Estimates for ideal, clean interfaces

compound; theory; remark; work of separation per unit area [J m⁻²]
LaS(100)/RbAgO(110); ML-predicted r2SCAN+rVV10; this method failed a lab check: work of separation; 0.99